Estimated by a model fitted to DFT

Interstitial Si carrying total charge +2 in polar orthorhombic HfO2 was studied in ML-r2SCAN, where its hopping barrier for long-range diffusion equals 1.62 eV. Within ML-HSE06, the nearest-neighbour configuration of P occupying one C site and one Co atom in an interstitial position in 4H-SiC in P63mc is found to have an energy lowering upon pairing, P_C(+1) + Co_i(0) → P_C–Co_i(+1) of 0.11 eV. A single Na atom replacing Ga paired with an extra C atom between lattice sites at nearest-neighbour distance in β-Ga2O3 was studied in surrogate HSE06 (remark: shallow levels aren't counted), where its 0/-1 charge-state transition energy above the VBM equals 3.37 eV. Hf substituting for Ga next to P substituting for N in wurtzite GaN in P63mc was studied in estimated HSE06, where its binding energy with pair and constituents neutral equals -0.22 eV. The Ag-on-Si substitution next to a single Fe interstitial in silicon was studied in surrogate HSE06, where its binding energy (attraction positive) for Ag_Si(0) + Fe_i(0) → Ag_Si–Fe_i(0) equals 1.07 eV.